Crystal  Space group  Case  Functional  Remark  Result
Ga0.6875In0.3125As/In0.5Ga0.5As0.8125P0.1875 heterojunction (substrate: GaSb(001))  -  -  ML-HSE06 with spin–orbit coupling  this method failed a lab check  electron barrier from the first layer into the second 0.11 eV
amorphous ZnO-In2O3-SnO2 (molar ratio 66.2:25:8.8)  -  -  ML-r2SCAN+rVV10  a learned potential made the glass  density 6.31 g/cm³
Np-Cu-Al compound NpCu4Al8  I4/mmm, #139  -  ML-DFT-r2SCAN  -  plasma frequency 3.39 eV
amorphous Y42Si42B16 oxynitride with 58% N  -  -  ML-r2SCAN+rVV10  a learned potential made the glass  formation energy -2.19 eV/atom
cubic NdN(100) deposited on cubic C(100)  -  -  ML-r2SCAN+rVV10 with HSE06 band edges  4f levels left out  valence offset (film less substrate) 1.05 eV
cesium beryllium arsenide CsBe4As3  R-3m, #166  -  ML-r2SCAN+rVV10  -  shear modulus 39.4 GPa
amorphous In55Ge6Te39 (at.%)  -  -  ML-r2SCAN+rVV10  a learned potential made the glass  formation energy -0.18 eV/atom
amorphous SiO2–P2O5–Y2O3 (76.5 mol% SiO2, 21.6 mol% P2O5, 1.9 mol% Y2O3)  -  -  ML-r2SCAN with HSE06's shift  a learned potential made the glass; this method failed a lab check  predicted Tauc gap 7.36 eV
nickel indium tin oxide Ni2InSnO6  P1, #1  -  ML-r2SCAN+U  -  bulk modulus 184 GPa
Mg2SiO4  Pnma, #62  substitutional Mn on the Si site (Mn_{Si}), under the most favorable growth conditions for the defect  ML-r2SCAN with HSE06 band edges  further charges may be stable  formation energy with Fermi level in mid gap 1.11 eV
rhombohedral PtTe(0001)/PdTiO3(100) [Pm-3m]  -  -  ML-r2SCAN+rVV10  this method failed a lab check  work of separation 0.61 J/m²
amorphous GeO2–BaO (83 mol% GeO2, 17 mol% BaO)  -  -  ML-r2SCAN+rVV10  a learned potential made the glass  formation energy -1.95 eV/atom
Ni2In–InAlAs2(001) interface  -  -  ML-DFT-r2SCAN  -  interface energy 0.40 J/m²
DyAlV2Fe2B2Mo2  I4/mmm, #139  -  ML-DFT-r2SCAN  -  shear modulus 90 GPa
rubidium sodium rhodium bromide Rb2NaRhBr6  P-3m1, #164  -  ML-r2SCAN+rVV10  -  hole mass 3.7 m_e
Y2MnO8Bi  I-4m2, #119  (100) facet  ML-DFT-r2SCAN  -  ionization potential 6.62 eV
HfGe on BeTe(110)  -  -  ML-r2SCAN with HSE06 band edges  this method failed a lab check  electron barrier 1.51 eV
silver sulfide Ag3S2  R32, #155  -  ML-DFT-r2SCAN  -  bulk modulus 59 GPa
Ni-Mg-Ir-Ga compound NiMgIrGa  I-4m2, #119  (116) facet  ML-DFT-r2SCAN  -  work function 4.27 eV
film of TiY on amorphous Al2O3, with 4.5 interfacial O atoms per nm²  -  -  ML-DFT-r2SCAN  a learned potential made the glass; this method failed a lab check  effective work function 3.24 eV
amorphous Si0.53Y0.25La0.22O0.96N0.54  -  -  ML-DFT-HSE06  a learned potential made the glass  predicted gap with tail states 4.24 eV
P-3m1 Pr2O2Se(0001) on F-43m ZnS(110)  -  -  ML-r2SCAN+rVV10 with HSE06 band edges  4f levels left out  valence offset (film less substrate) 0.60 eV
Sr-Ni-Rh compound Sr2NiRh  Fm-3m, #225  -  ML-DFT-r2SCAN  -  plasma frequency 3.88 eV
trigonal PbSb2O6(11-20)/hexagonal MoS2(0001)  -  -  ML-r2SCAN+rVV10  this method failed a lab check  work of separation 0.29 J/m²
CsLuO4  I4_1/a, #88  (105) facet  ML-r2SCAN+U  -  ionization potential 4.08 eV
magnesium oxide MgO  -  (100) facet, from the bulk band edges  ML-DFT-r2SCAN  -  ionization potential 5.42 eV
cubic SrTiO3(100) deposited on cubic SnSe(100)  -  -  ML-r2SCAN+rVV10 with HSE06 band edges  -  valence offset (film less substrate) -3.07 eV
manganese indium oxide MnIn3O6  R-3, #148  -  ML-r2SCAN+U  -  hole mass 4.9 m_e
amorphous WO2.65N0.23  -  -  ML-r2SCAN+rVV10  a learned potential made the glass  formation energy -2.15 eV/atom
LaAlO3(11−20) covered by Sr(111)  -  -  ML-r2SCAN+rVV10  this method failed a lab check  work of separation 1.03 J/m²
cubic Mg2GeO4(110)/tetragonal NbBO4(100)  -  -  ML-r2SCAN+rVV10  this method failed a lab check  work of separation 2.42 J/m²
potassium titanium tungsten sulfide K12Ti11WS30  Pmn2_1, #31  -  ML-r2SCANh  -  static permittivity 16.8